{"compound": "Mn4Ir3Al intermetallic", "space_group": "I-4m2", "system": "(112) surface plane", "method": "ML-r²SCAN", "vacuum work function [eV]": 4.41}
{"compound": "Ti2AlC(0001)/CuInSe2(110) interface", "method": "ML-r²SCAN+rVV10", "remark": "this method failed a lab check", "work of separation [J/m²]": 3.01}
{"compound": "LiSr3Zr4N8 (lithium strontium zirconium nitride)", "space_group": "P-4m2", "method": "ML-r²SCAN", "predicted bandgap energy [eV]": 0.00}
{"compound": "film of NiAl(110) on BaO(110)", "method": "ML-r²SCAN+rVV10 with HSE06 band edges", "n-SBH [eV]": 0.31}